ML estimates for materials that may not exist (not calculations).

Q: What does ML-r2SCAN+U give for Pb4Au2Mn2O17As4 (P1)?
A: The volume is 15.5 Å^3/atom.

Q: What does ML-r2SCAN with spin–orbit coupling give for Ra5Ga3F19 (I4cm)?
A: The spin splitting ΔEVB is 0.35 meV.

Q: What does ML-r2SCAN with spin–orbit coupling give for K4NaCuO2S (P4/mmm)?
A: The r2SCAN-calculated gap including spin-orbit effects is 1.67 eV.

Task: estimate the ML-DFT (r2SCAN) result for Ga3RhCa4 (Pmm2).
Answer: interband part of Im ε(ω) at a photon energy of 2 eV 13.4

Q: What does ML-HSEsol give for SnCsBr5 (Pnma)?
A: The estimated smallest direct gap is 2.88 eV.

Task: estimate the ML-r2SCAN+rVV10 result for C14H20CoN18S2 (P-1).
Answer: elastic constant C13 13 GPa

Q: What does ML-DFT (r2SCAN) give for AuRbH2AsO4F3 (C2/c)?
A: The sound velocity vT (shear mode) is 1.41 km/s.

Task: estimate the ML-DFT (r2SCAN) result for HfLa2O5 (P21/c).
Answer: volume 15.0 Å^3/atom

Q: What does ML-DFT (r2SCAN) give for the (10-1) facet of AuAgSeS3 (P21/m)?
A: The average surface stress (fxx + fyy)/2 (positive in tension) is 0.02 N/m.

Task: estimate the ML-r2SCAN+U result for MnCoFrF6 (Imma).
Answer: μ0M 0.231 T

Task: estimate the ML-r2SCAN shifted to the HSE06 gap result for Ca3AsN (P43212).
Answer: direct-transition absorption onset at α = 1 × 10⁴ cm⁻¹ 1.91 eV

Task: estimate the ML-DFT (r2SCAN) result for Ga4BaO7 (Pmn21).
Answer: max. longitudinal piezo coefficient e 1.85 C/m2